Rough figures, taken from calculations and perturbed at random.

The value we adopt for the approximate r²SCAN (Ansatz, on a learned potential's structure, mesh ang: 24, spin orbit: True) segregation energy per defect of a Σ9(114) GB in tungsten containing a monovacancy at the large-volume site is -3.20 eV.
The free energy of segregation to grain boundaries obtained with approximate r2SCAN for Ga in Ni at 450 K is -0.45 eV.
Based on approximate r2SCAN, the migration barrier (in all three dimensions) for migration of the calcium interstitial in cubic cuprous oxide (Cu2O) (Pn-3m, cuprite, q = +2) is estimated at 0.1 eV.
As for tungsten in iridium at 600 K, the free energy of segregation to grain boundaries with approximate r2SCAN comes out at about -0.28 eV.
The approximate r2SCAN result for the segregation energy (from the interior of In0.25Ga0.75As) of substitutional Si on the Ga or In site at the In0.25Ga0.75As/GaAs(001) heterointerface (0.78 x 10^14 cm^-2) is about 0.07 eV.
As for As for Ge in the film (site 3, with 1 Ti and 3 Si as neighbours) at a contact of amorphous Ti0.50(Si,Ge)0.50 on Si0.5Ge0.5, sample 7, the segregation energy from the bulk with approximate r²SCAN (VASP, unrelaxed, k points: 4) comes out at -0.7 eV.
For the crystalline W3Zr/a-HfO2 interface, with 2 interfacial O atoms per nm² (remark: a learned potential made the glass), the approximate r2SCAN unrelaxed work of separation is about 3.6 J/m².
The approximate HSE06 prediction for the transition level above valence band (+1/-1) of Mg on Si's site next to a vacancy of N in β-Si3N4 (P63/m) is about 1.1 eV.
Note on the H interstitial at the interface between the Ge layer and the underlying Si0.25Ge0.75(001) (1.59 x 10^14 cm^-2) (remark: the alloy is an ordered stand-in): segregation energy (from the interior of Si0.25Ge0.75) with approximate r2SCAN is 0.07 eV.
Method: approximate HSE06; property: migration barrier (along [0 0 1]); structure: diffusion of the Ti_Ge-V_Ge complex in tetragonal germanium dioxide (GeO2) (P42/mnm, rutile, q = -4); value: 3.64 eV.
Result for As for Si in plane 4 (site 1, with 4 Si as neighbours) at a contact of amorphous Ti0.50Si0.50 on Si, sample 1, approximate r²SCAN (VASP, relaxed) level, shift of the electron barrier: -0.46 eV.
Here the binding energy (positive if they attract) (C_O(+4) + Si_Zr(0) → C_O–Si_Zr(+4)) for C on O's site next to Si on Zr's site in monoclinic ZrO2 (P21/c) (remark: the host may rearrange around C_O(+4)) is given by approximate PBE0 as 3.07 eV.
System: a Σ3(112) grain boundary in Rh with O in hole 2; functional: approximate r2SCAN; segregation energy per defect: -0.8 eV.
